# Properties predicted by machine learning for possibly hypothetical materials (not first-principles results)

ML-r2SCAN+rVV10 with HSE06 band edges run on antimony (01-12)/tungsten disulfide monolayer (remark: this method failed a lab check) finished: electron barrier = 0.52 eV
ML-r2SCAN+rVV10 with HSE06 band edges run on Td-MoTe2/bismuth selenide monolayer (remark: this method failed a lab check) finished: electron barrier = -0.47 eV